Estimates for ideal, clean interfaces

Crystal  Theory  Remark  Result
tetragonal Nb4N5(001) on cubic zirconium nitride (100)  estimated r²SCAN+rVV10  -  separation work 2.81 J/m²
Fd-3m Ti2C(100) on I4/mmm SrGa4(112)  estimated r²SCAN+rVV10  -  separation work 2.36 J/m²
cubic LaRu2(100) on tetragonal Sr4As2O(001)  estimated r²SCAN+rVV10  this method failed a lab check: work of separation  separation work 1.43 J/m²
CoAl(110) on BaSO4(100) (baryte structure)  estimated r²SCAN+rVV10  this method failed a lab check: a work of adhesion's change between two substrates  ideal work of separation (W_sep) 0.5 J/m²
orthorhombic hafnium monosilicide (210) on trigonal calcium metaantimonate (10-12)  estimated r²SCAN+rVV10  this method failed a lab check: work of separation  separation work 2.6 J/m²
bcc sodium(110) on cubic lithium chloride (100)  estimated r²SCAN+rVV10  this method failed a lab check: work of separation  separation work 0.23 J/m²
Pnma HfSi(110) on P-3m1 Sc2C(01-11)  estimated r²SCAN+rVV10  -  separation work 2.46 J/m²
tetragonal tin(101) on orthorhombic potassium triselenide (110)  estimated r²SCAN+rVV10  this method failed a lab check: work of separation  separation work 0.45 J/m²
monoclinic indium tantalate (110) on cubic sodium bromide (110)  estimated r²SCAN+rVV10  -  separation work 0.48 J/m²
cubic cadmium telluride (110) on orthorhombic BaAu2P4(001)  estimated r²SCAN+rVV10  -  separation work 0.59 J/m²
interface between AgMg(110) and niobium carbide (001)  estimated r²SCAN+rVV10  this method has passed no lab check, and failed one on pairs that react  ideal work of separation (W_sep) 1.58 J/m²
cubic TbHg(100) on fcc copper(100)  estimated r²SCAN+rVV10  -  separation work 3.01 J/m²
Ccce AuSn4(010) on I213 Hg3S2Cl2(100)  estimated r²SCAN+rVV10  this method failed a lab check: work of separation  separation work 0.72 J/m²
tetragonal PdHg(110) on tetragonal tantalum tetratelluride (100)  estimated r²SCAN+rVV10  -  separation work 0.92 J/m²
hexagonal magnesium diboride (0001) on L12 ScRh3(111)  estimated r²SCAN+rVV10  -  separation work 5.04 J/m²
monoclinic Ba2Bi2O5(100) on chalcopyrite-type CuPN2(110)  estimated r²SCAN+rVV10  -  separation work 1.73 J/m²
tetragonal SrGa4(112) on cubic LaPt2(100)  estimated r²SCAN+rVV10  -  separation work 2.14 J/m²
trigonal InSiTe3(0001) on trigonal zirconium disulfide (0001)  estimated r²SCAN+rVV10  -  separation work 0.24 J/m²
tetragonal molybdenum disilicide (001) on tetragonal Nb4N5(001)  estimated r²SCAN+rVV10  -  separation work 3.31 J/m²
cubic LaCd(110) on chalcopyrite magnesium germanium phosphide (001)  estimated r²SCAN+rVV10  this method failed a lab check: work of separation  separation work 2.1 J/m²
hexagonal hafnium(0001) on cubic germanium(110)  estimated r²SCAN+rVV10  this method failed a lab check: work of separation  separation work 3.32 J/m²
tetragonal molybdenum dioxide (001) on tetragonal Ba2OTe(001)  estimated r²SCAN+rVV10  this method failed a lab check: work of separation  separation work 1.23 J/m²
orthorhombic Sr2PdO3(001) on α-SrBr2(100)  estimated r²SCAN+rVV10  -  separation work 0.59 J/m²
cubic TmAu(100) on hexagonal Pt2B(0001)  estimated r²SCAN+rVV10  -  separation work 4.19 J/m²
orthorhombic nickel monosilicide (001) on tetragonal titanium hydride (112)  estimated r²SCAN+rVV10  -  separation work 2.39 J/m²
tantalum nitride (10-10) (P-62m) on cubic TiRu(100)  estimated r²SCAN+rVV10  -  separation work 4.5 J/m²
P3121 BiPO4(0001) on R-3m NaYS2(0001)  estimated r²SCAN+rVV10  -  separation work 0.94 J/m²
rhombohedral antimony triiodide (10-11) on orthorhombic Ba2ZnBi2(010)  estimated r²SCAN+rVV10  -  separation work 0.52 J/m²
orthorhombic Ti6Ge5(010) on tetragonal Ba4As2O(001)  estimated r²SCAN+rVV10  this method failed a lab check: work of separation  separation work 1.05 J/m²
tetragonal Nb3Si2(100) on orthorhombic Ag2BaSnS4(001)  estimated r²SCAN+rVV10  this method failed a lab check: work of separation  separation work 2.56 J/m²
Im-3m Nb(110) on F-43m HoAuSn(110)  estimated r²SCAN+rVV10  this method failed a lab check: work of separation  separation work 3.21 J/m²
orthorhombic vanadium monoboride (010) on orthorhombic thallium(III) fluoride (010)  estimated r²SCAN+rVV10  this method failed a lab check: work of separation  separation work 5.43 J/m²